# Neural-network predictions for materials that may not exist

With ML-DFT-r2SCAN, we obtain for largely disordered NiTa on amorphous Al2O3 (remark: a learned potential made the glass) a rigid work of separation of 3.26 J/m².